Sb in R-3m, dilute Cr solute / ML-r2SCAN+rVV10 / solution enthalpy referenced to the pure solute element 1.01 eV
Pd in Fm-3m, dilute Ru solute / ML-r2SCAN meta-GGA / solution enthalpy referenced to the pure solute element 0.49 eV
molybdenum, dilute Au dopant / ML-r2SCAN meta-GGA / solution enthalpy referenced to the pure solute element 1.25 eV
A15 wolfram, dilute Bi dopant / ML-r2SCAN meta-GGA / solution enthalpy referenced to the pure solute element 3.85 eV